Pt(111) bonded to CaF2(111) (fluorite structure) | ML-r²SCAN+rVV10 (remark: this method failed a lab check) | ideal work of separation (W_sep): 0.50 J/m^2
Fe(110) bonded to LaScO3(001) (orthorhombic perovskite structure) | ML-r²SCAN+rVV10 (remark: this method failed a lab check) | ideal work of separation (W_sep): 1.84 J/m^2
Ag(001) bonded to SrMoO4(112) (scheelite structure) | ML-r²SCAN+rVV10 (remark: this method failed a lab check) | ideal work of separation (W_sep): 0.59 J/m^2
CuPd(110) bonded to Ti2N(111) (anti-rutile structure) | ML-r²SCAN+rVV10 (remark: this method failed a lab check) | ideal work of separation (W_sep): 3.32 J/m^2